{"compound": "ZnMgTe2", "space_group": "Pna2_1", "method": "ML-r2SCAN + SOC", "Eg (r2SCAN+SOC) [eV]": 2.3}
{"compound": "RbSbCl14", "space_group": "P1", "method": "ML-r2SCAN + SOC", "Eg (r2SCAN+SOC) [eV]": 2.0}
{"compound": "Ag2H2CN2O", "space_group": "P21/c", "method": "ML-r2SCAN + SOC", "Eg (r2SCAN+SOC) [eV]": 2.2}
{"compound": "Mo4Na2O13", "space_group": "C2/m", "method": "ML-r2SCAN + SOC", "Eg (r2SCAN+SOC) [eV]": 2.5}
{"compound": "W2ZnMgSr4N8", "space_group": "P4_2nm", "method": "ML-r2SCAN + SOC", "Eg (r2SCAN+SOC) [eV]": 1.9}
{"compound": "K3PS3", "space_group": "P2_13", "method": "ML-r2SCAN + SOC", "Eg (r2SCAN+SOC) [eV]": 3.2}
{"compound": "Cr8ZnCd3S16", "space_group": "P6_3mc", "method": "ML-r2SCAN + SOC", "Eg (r2SCAN+SOC) [eV]": 1.0}
{"compound": "Ge22F38O6", "space_group": "P1", "method": "ML-r2SCAN + SOC", "Eg (r2SCAN+SOC) [eV]": 3.3}
{"compound": "Li8HfO6", "space_group": "R-3", "method": "ML-r2SCAN + SOC", "Eg (r2SCAN+SOC) [eV]": 5.8}
{"compound": "CsSbCl4Br2", "space_group": "P2_1/m", "method": "ML-r2SCAN + SOC", "Eg (r2SCAN+SOC) [eV]": 1.4}
{"compound": "AlMgRbCsCl7", "space_group": "Imma", "method": "ML-r2SCAN + SOC", "Eg (r2SCAN+SOC) [eV]": 5.3}
{"compound": "BaSrZrSnO6", "space_group": "P4/nmm", "method": "ML-r2SCAN + SOC", "Eg (r2SCAN+SOC) [eV]": 4.7}
{"compound": "Y12Si5Se28", "space_group": "P1", "method": "ML-r2SCAN + SOC", "Eg (r2SCAN+SOC) [eV]": 1.7}
{"compound": "Li8Te16As7P", "space_group": "P6_3/mcm", "method": "ML-r2SCAN + SOC", "Eg (r2SCAN+SOC) [eV]": 0.4}
{"compound": "Zr9In2As2Se3S18", "space_group": "C2221", "method": "ML-r2SCAN + SOC", "Eg (r2SCAN+SOC) [eV]": 0.6}
{"compound": "ZnCd3Te4", "space_group": "P-43m", "method": "ML-r2SCAN + SOC", "Eg (r2SCAN+SOC) [eV]": 1.1}